Estimated by a model fitted to DFT

1. A-type lanthanum oxide, pair made of oxygen-site carbon and oxygen-site selenium: ML-predicted HSE06 (remark: shallow levels aren't counted) (4+/2+) defect level above the top of the valence band 2.77 eV
2. C (carbon) in No. 227, pair made of a phosphorus substitutional and an interstitial hydrogen atom: ML-HSE06 (remark: shallow levels aren't counted) (2+/1+) defect level above the top of the valence band 0.53 eV